Surrogate-model predictions

Formula; Symmetry; System; Method; Remark; Result
SiC; F-43m; vanadium migration by the vacancy mechanism, 3C, on C's site, paired with a vacancy of C, charge -1; ML-HSE06; -; migration barrier 4.88 eV
monoclinic ZrO2; -; K in place of one Zr atom paired with N on the O site; ML-predicted HSE06; -; defect-pair binding energy for K_Zr(-1) + N_O(+2) → K_Zr–N_O(+1) 3.19 eV
bixbyite In2O3; -; La_In-P_In complex; ML-HSE06; shallow levels aren't counted; +2/0 charge-state transition energy above the VBM 2.53 eV
HfO2; Pca21; nearest-neighbour pair of Fe at an interstitial site and one Be atom in an interstitial position; ML-estimated HSE06; -; energy lowering upon pairing, Be_i(+2) + Fe_i(+4) → Be_i–Fe_i(+6) -1.05 eV
zinc-blende InP; F-43m; As-on-In substitution paired with the La_In substitutional defect at nearest-neighbour distance; ML-HSE06; -; neutral binding energy 0.34 eV
wurtzite GaN; -; single Cu interstitial paired with one C atom in place of a host N atom at nearest-neighbour distance; estimated HSE06; -; binding energy (positive if they attract) (C_N(-1) + Cu_i(+1) → C_N–Cu_i(0)) 1.05 eV
silicon; -; nearest-neighbor pair of a Li_i interstitial and Ru on the Si site; ML-estimated HSE06; -; binding energy of the complex formed via Ru_Si(-1) + Li_i(+1) → Ru_Si–Li_i(0) 0.77 eV
diamond; -; complex of beryllium substituting for carbon and zirconium replacing a carbon atom; ML-predicted HSE06; shallow levels aren't counted; ε(0/-1) above the valence band maximum 3.91 eV
quartz-type GeO2; -; complex of Ni at a site normally held by Ge and Te substituting for O at nearest-neighbour separation; ML-estimated HSE06; -; pair binding energy at total charge +2 3.53 eV
wurtzite ZnO; -; Cl_O substitution paired with interstitial Cr; ML-HSE06; -; binding energy (positive if they attract) (Cl_O(+1) + Cr_i(+2) → Cl_O–Cr_i(+3)) -1.21 eV
alpha-Al2O3; R-3c; As on O's site next to interstitial K; ML-predicted HSE06; -; complex binding energy for total charge +3 -0.3 eV
β-Ga2O3; -; nearest-neighbour configuration of Sn at a site normally held by Ga and N occupying one O site; ML-HSE06; shallow levels aren't counted; transition level above valence band (+1/0) 1.69 eV
bixbyite Y2O3; -; +1 state of interstitial N; estimated HSE06; -; activation energy for migration 2.06 eV
zinc-blende ZnS; -; barium at a zinc site next to rhenium on the zinc site; estimated HSE06; shallow levels aren't counted; E(0/-1) − E_VBM 3.01 eV
wurtzite AlN; P63mc; nearest-neighbour pair of As on the N sublattice and Li on the Al sublattice; ML-predicted HSE06; -; fixed-charge binding energy (q = -1) 1.8 eV